These calculated values have been blurred a little, so none is exact.

What does approximate HSE06 + SOC give for the valence band offset ΔE_v (positive if lower in In0.1875Al0.5625Ga0.25As0.875Sb0.125) of In0.1875Al0.375Ga0.4375As/In0.1875Al0.5625Ga0.25As0.875Sb0.125 on In0.3125Al0.6875As(110)? about -0.21 eV.
As for the (F_{C}–V_{C}) defect complex in 4H-silicon carbide, the ε(-/0) − E_v with approximate HSE comes out at 2.37 eV.
For the conduction band offset ΔE_c (positive if lower in HfNCl) for 1L-WSe2/1L-HfNCl, the approximate r2SCAN+rVV10 with HSE06 band edges value is 0.7 eV.
When the (Ti_{Zr}–V_{Zr}) defect complex in monoclinic zirconia (No. 14) (remark: the host may rearrange around Ti_Zr–v_Zr(-2); Ti_Zr–v_Zr can rearrange into a lower defect) is treated with approximate HSE, the metastable E_c − ε(3-/2-) is about 3.02 eV.
